compound  space group  functional  static dielectric constant
LiFeV4O12  C2, No. 5  ML-r2SCAN+U and HSE06  10.8
SrCa(O2)2  C2, No. 5  ML-PBE0  8.7
B3Pb2Se5O5  P1  ML-r2SCAN and r2SCAN+rVV10  14.9
CdSe  P3121, No. 152  ML-HSEsol  15.7